Estimated by a model fitted to DFT

rhombohedral PtCoO2(01-12) on a cubic NbRh3(110) substrate
functional: ML-estimated r²SCAN+rVV10
interfacial work of separation: 3.1 J m-2

Tl(0001) coating on N-terminated Ti3AlN(001)
functional: ML-estimated r²SCAN+rVV10
remark: this method has passed no lab check, and failed one on pairs that react
interfacial work of separation: 1.2 J m-2